Machine-learning estimates:

MgNi2W3O12 (C2/c)
functional: ML-GW (G0W0@r2SCAN)
estimated band gap: 4.00 eV

Pb₂NbO₈P₂Cl (P2₁, No. 4)
functional: ML-r²SCAN
static dielectric constant: 21.2

bilayer Zr2PS2
functional: ML-r2SCAN+rVV10
remark: this method failed a lab check
work of separation: 0.327 J/m²

hexagonal MoTe₂(0001) with a PbS(110) overlayer
functional: ML-r2SCAN+rVV10 with HSE06 band edges
valence offset (film less substrate): 0.53 eV